Surrogate-model predictions

* R32 Ni₃Se₂(112̄0) on top of P4/mmm FePd(101): ML-estimated r2SCAN+rVV10 ideal work of separation 3 J/m^2
* P3̄m1 SiTe₂(101̄0) on top of I4₁md NbAs(103): ML-estimated r2SCAN+rVV10 ideal work of separation 0.8 J/m^2